Surrogate-model predictions

We ran ML-estimated DFT-HSE06 on a vacancy on the hafnium sublattice next to an yttrium atom occupying a hafnium lattice site in ferroelectric orthorhombic hafnium oxide (remark: shallow levels aren't counted) and found that its transition level above valence band (-3/-5) is 2.18 eV.